Estimated by a model fitted to DFT

| crystal | symmetry | case | functional | result |
|---|---|---|---|---|
| o-HfO2 | Pca21, orthorhombic | K(i)–Cr(i) pair | ML-HSE06 | pairing energy ((Cr(i)-K(i))¹⁺ formed from Cr(i)⁰ + K(i)¹⁺, isolated defects minus complex) 0.25 eV |
| 4H-SiC | - | Cu(i)–Mg(C) pair | surrogate HSE06 | pairing energy ((Mg(C)-Cu(i))¹⁻ formed from Mg(C)²⁻ + Cu(i)¹⁺, isolated defects minus complex) 1.82 eV |